ML-r²SCAN+rVV10 predicts that amorphous Ta41Si31Al28 oxide (remark: a learned potential made the glass) has a density of 4.84 g/cm³.